README: all listed values are machine-learned estimates of what the stated method would give and should not be cited as calculations or measurements. Some random noise has been added.

Within surrogate HSE06, the pairing energy (positive means attraction) for neutral defects for Cu on Si's site next to Zr on Si's site in zinc-blende SiGe (F-43m, an ordered alloy) comes to 1.4 eV.
In surrogate HSE06, the binding energy of the complex (positive = bound) for neutral pair from neutral constituents associated with La on Si's site next to interstitial Li in zinc-blende SiGe (F-43m, an ordered alloy) is 1.9 eV.
The short answer is that the surrogate HSE06 binding energy (positive if they attract) (between neutral defects) for Co_Si–Ni_i in zinc-blende Si0.5Ge0.5 (F-43m, no. 216, ordered alloy phase) is 1.6 eV.
Based on surrogate HSE06, the binding energy (positive if they attract) (between neutral defects) for interstitial Cl next to interstitial Pd in diamond cubic Si (Fd-3m) is estimated at about 1.0 eV.
Based on surrogate HSE06, the binding energy (positive if they attract) (between neutral defects) for a complex of an interstitial Cr atom and the vacancy in diamond-cubic Ge (Fd$\bar{3}$m) is estimated at 2.9 eV.
For the Co_{Ge}-Wᵢ complex in Ge, surrogate HSE06 gives the complex binding energy for neutral defects (> 0 is attractive) as 2.29 eV.
For the defect in diamond cubic Si made by adding one copper atom in an interstitial position to a vacancy decorated with four Zn on adjacent substitutional sites, the capture energy (drop in energy on adding one neutral interstitial to the neutral cluster) at the surrogate HSE06 level of theory is 2.0 eV.
Surrogate HSE06 predicts the binding energy Eb for neutral pair from neutral constituents (> 0 is attractive) for a Bi–Na defect pair (Bi_Ge–Na_i) in Ge to be 0.5 eV.
For one titanium atom in an interstitial position added to a single BeV defect in diamond cubic Si (No. 227) (remark: all defects neutral), surrogate HSE06 gives the interstitial-to-cluster binding energy as about 3.3 eV.
With the surrogate HSE06 functional, the E_bind for neutral pair from neutral constituents (energy released on pairing) for a substitutional palladium impurity at the silicon site adjacent to lithium at an interstitial site in zinc-blende SiGe (atomically ordered alloy) works out to 1.8 eV.
Question: For Be on Ge's site next to Mn on Si's site in zinc-blende SiGe (F-43m, an ordered alloy), what is the pair binding energy (positive if bound) for neutral defects in surrogate HSE06? Answer: 0.33 eV.
Question: For a boron substitutional on germanium next to a nickel substitutional on germanium in zinc blende GeSi (compositionally ordered alloy), what is the binding energy (positive if they attract) (between neutral defects) in surrogate HSE06? Answer: -0.3 eV.
Here the trap binding energy (last interstitial only, all species neutral, positive if trapped) for the chromium interstitial trapped by a vacancy with two Be on neighbouring lattice sites in germanium (Ge) is given by surrogate HSE06 as about 2.4 eV.
We report the surrogate HSE06 association energy (neutral pair from neutral constituents, positive means attraction) for the Ag_Ge–W_Si center in zincblende SiGe (ordered alloy structure) as 1.1 eV.
When Cl on Ge's site next to interstitial Cl in diamond-cubic Ge (Fd-3m) is treated with surrogate HSE06, the Eb for neutral pair from neutral constituents (energy released on pairing) is about 2.2 eV.
Result for a Ru–Ca defect pair (RuSi–CaSi) in zinc blende SiGe (F-43m, ordered alloy structure), surrogate HSE06 level, Eb for neutral pair from neutral constituents (positive = bound): 0.8 eV.
Applied to the complex formed when molybdenum at an interstitial site joins a vacancy decorated with one Zn on adjacent substitutional sites in germanium (remark: all defects neutral), surrogate HSE06 gives the binding energy of the added interstitial as about 2.82 eV.
Question: For chlorine at an interstitial site held at a monovacancy with four Sb substituted in its first shell in diamond-cubic Ge (Fd-3m), what is the trapping energy (energy released when the neutral cluster binds one more neutral interstitial) in surrogate HSE06? Answer: about 1.1 eV.
